Values estimated by a neural network for real and hypothetical materials (not simulated directly):

crystal & symmetry & functional & K$_{0}$ [GPa] \\
\hline
intermetallic BaAuInSn$_{2}$ & No. 44 & ML-r2SCAN & 52 \\
Sc6NiPd & I4/mmm & ML-r2SCAN & 72 \\
ScGaN2 & Pm & ML-r2SCAN & 161 \\
intermetallic BaZnGa & No. 198 & ML-r2SCAN & 37.6 \\
intermetallic Hf$_{3}$Cr$_{2}$Fe & No. 123 & ML-r2SCAN & 112 \\
PtSnO4 & C2/m & ML-r2SCAN & 77 \\
Sc3Ga2Fe3Ir3Au & Pmmm & ML-r2SCAN & 159 \\
lutetium indium carbide Lu$_{6}$In$_{2}$C & No. 123 & ML-r2SCAN+rVV10 & 74 \\